Rough figures, taken from calculations and perturbed at random

Within approximate HSE06, Zn replacing a Ga atom paired with a Ga vacancy in wurtzite GaN (remark: Zn_Ga–v_Ga(+1) can rearrange into a lower defect; the host may rearrange around Zn_Ga–v_Ga(+1); Zn_Ga–v_Ga(0) can rearrange into a lower defect; the host may rearrange around Zn_Ga–v_Ga(0); Zn_Ga–v_Ga can rearrange into a lower defect) is found to have a ε(+1/0) − E_V of 0.59 eV.